Machine-learning estimates for real and hypothetical materials (not first-principles results):

| crystal | symmetry | method | refractive index |
|---|---|---|---|
| BiTa3O9 | P21/m | ML-HSE06 | 2.26 |
| Al4 F4 O16 Pb3 Sr9 | P422, tetragonal | ML-HSE06 | 1.88 |
| B2 Ba2 Mg1 O6 | C2/m, monoclinic | ML-r²SCAN | 1.79 |
| Al2 As1 Ga1 S6 | C2/c, monoclinic | ML-HSE06 | 2.38 |
| Ca1 Mo2 O5 | Cmcm, orthorhombic | ML-HSE06 | 2.29 |
| Ca1 Ge2 O6 Sn1 | C2/c, monoclinic | ML-HSE06 | 1.92 |
| Y8Cd3Ge5Pb3O31 | Pc | ML-r2SCAN, of the electrons alone, at long wavelengths | 2.10 |
| O6 Pr3 Yb1 | R$\bar{3}$, rhombohedral | ML-r2SCAN and HSE06 | 1.91 |
| Al2 Se1 Te2 | I4$_1$md, tetragonal | ML-r2SCAN and r2SCAN+rVV10 | 2.36 |
| Li1 S2 Sc1 | R$\bar{3}$m, rhombohedral | ML-HSE06 | 2.38 |
| Cs2Cr2Sb2O7 | P-3m1 | ML-r²SCAN | 1.95 |
| Ca3 Cl20 Sn3 Te2 | C2, monoclinic | ML-r2SCAN and r2SCAN+rVV10 | 1.88 |
| F1 Ge1 H1 Na1 O4 Sb1 | Pnma, orthorhombic | ML-HSE06 | 1.76 |
| Cs3 F7 Mg2 | I4/mmm, tetragonal | ML-r2SCAN, of the electrons alone, at long wavelengths | 1.507 |
| Ca4 S5 Sr1 | Immm, orthorhombic | ML-r²SCAN | 2.13 |
| La3CuSnTe7 | P63 | ML-HSE06 | 3.11 |